Neither calculated nor measured, every value below is a machine-learned model's estimate of what the named method would find. Some random noise has been added.

Question: For a Fe_Sc-C_O pair in cubic scandium(III) oxide, what is the complex binding energy (neutral defects, > 0 is attractive) in estimated HSE06 hybrid DFT? Answer: about 2.6 eV.
For an interface between alpha-FeSi2 (tetragonal) and Si(001) containing a single Cl interstitial (remark: an idealized interface), the estimated r2SCAN meta-GGA segregation energy (dopant energy at the best interface site minus that inside the semiconductor) is -3.5 eV.
Checked the estimated HSE06 hybrid DFT binding energy of the complex (positive = bound) for neutral pair from neutral constituents for an oxygen-on-tellurium substitution next to nitrogen at an interstitial site in CdTe and got 0.7 eV.
Result for CoSi2 on SiGe(001) with an interstitial Li atom at the interface (remark: an idealized interface), estimated r2SCAN meta-GGA level, dopant segregation energy (best interface site relative to the semiconductor interior, negative if the interface is preferred): -1.2 eV.
Result for a pair made of an Y substitutional on Ce and a Cu substitutional on Ce in ceria (cerium(IV) oxide), estimated HSE06 hybrid DFT level, E_bind (isolated defects minus complex) for neutral defects: 0.0 eV.
